Estimated by a model fitted to DFT

Within ML-r2SCAN+rVV10, Pm-3m ZrRh3(110) on Pnma LaRhO3(100) (remark: this method failed a lab check: work of separation) is found to have a separation work of 3.32 J m⁻².
Within ML-r2SCAN+rVV10, Ru(0001) (P6₃/mmc) deposited on Pd₂Si(112̄1) (P6̄2m) is found to have a separation work of 4.32 J m⁻².
MgCu₂(111) (Fd3̄m) deposited on Ta₃AlC₂(0001) (P6₃/mmc) was studied in ML-r2SCAN+rVV10, where its separation work equals 4.1 J m⁻².
Pnma Ir2Si(001) on R-3m Sr3P2O8(01-15) was studied in ML-r2SCAN+rVV10 (remark: this method failed a lab check: work of separation), where its separation work equals 0.92 J m⁻².
Within ML-r2SCAN+rVV10, Mg(0001)/tungsten carbide-type TaN(101̄0) (remark: this method has passed no lab check, and failed one on pairs that react) is found to have an ideal work of separation (W_sep) of 1.89 J m⁻².
Y(0001)/Sc₂Si₂O₇(110) was studied in ML-r2SCAN+rVV10 (remark: this method failed a lab check: a work of adhesion's change between two substrates), where its ideal work of separation (W_sep) equals 1.6 J m⁻².
Within ML-r2SCAN+rVV10, ThOTe(001) (P4/nmm) deposited on ZnIn₂Se₄(100) (I4̄) is found to have a separation work of 0.23 J m⁻².
Within ML-r2SCAN+rVV10, YPd₃(110) (Pm3̄m) deposited on LaCd(110) (Pm3̄m) is found to have a separation work of 3.64 J m⁻².
Fd-3m C(110) on Immm Rb2PtS2(011) was studied in ML-r2SCAN+rVV10, where its separation work equals 0.64 J m⁻².
Within ML-r2SCAN+rVV10, P-3m1 Nd2O2Se(0001) on P-31m PbSb2O6(11-20) is found to have a separation work of 1.53 J m⁻².
P213 CoSi(110) on Pa-3 ZnSe2(110) was studied in ML-r2SCAN+rVV10 (remark: this method failed a lab check: work of separation), where its separation work equals 1.28 J m⁻².
Ca(001)/NiGe(111) was studied in ML-r2SCAN+rVV10 (remark: this method has passed no lab check, and failed one on pairs that react), where its ideal work of separation (W_sep) equals 2.19 J m⁻².
Cu₃Al(001) (Pmmn) deposited on TaMoN(001) (P4/nmm) was studied in ML-r2SCAN+rVV10, where its separation work equals 1.79 J m⁻².
Pnma TiSi(210) on Fm-3m Rb2TeCl6(100) was studied in ML-r2SCAN+rVV10 (remark: this method failed a lab check: work of separation), where its separation work equals 0.4 J m⁻².
Within ML-r2SCAN+rVV10, ScF₃(110) (Pm3̄m) deposited on CuInSe₂(110) (I4̄2d) is found to have a separation work of 0.76 J m⁻².
Al₃Sc(111)/TiN(001) was studied in ML-r2SCAN+rVV10 (remark: this method has passed no lab check, and failed one on pairs that react), where its ideal work of separation (W_sep) equals 1.65 J m⁻².
LiPd(0001) (P6̄m2) deposited on Nb₂Se₃(101̄) (P2₁/m) was studied in ML-r2SCAN+rVV10, where its separation work equals 1.74 J m⁻².
Within ML-r2SCAN+rVV10, MgB₂(101̄1) (P6/mmm) deposited on Dy(0001) (P6₃/mmc) is found to have a separation work of 2.82 J m⁻².
NiSi(111) (Pnma) deposited on ScB₂(112̄0) (P6/mmm) was studied in ML-r2SCAN+rVV10, where its separation work equals 3.88 J m⁻².
Within ML-r2SCAN+rVV10, LaRh₂(111) (Fd3̄m) deposited on Nb₂Se(100) (C2/m) is found to have a separation work of 2.12 J m⁻².
Fd-3m SrPd2(100) on Pm-3m ScPt(111) was studied in ML-r2SCAN+rVV10, where its separation work equals 2.45 J m⁻².
Zr₃AlN(010) (Cmcm) deposited on MgF₂(110) (P4₂/mnm) was studied in ML-r2SCAN+rVV10 (remark: this method failed a lab check: work of separation), where its separation work equals 1.18 J m⁻².
Within ML-r2SCAN+rVV10, FeB(210) (Pnma) deposited on ThRh₃(100) (Pm3̄m) is found to have a separation work of 4.74 J m⁻².
Within ML-r2SCAN+rVV10, Immm V3B4(001) on Pm-3m LiTl(100) is found to have a separation work of 2.33 J m⁻².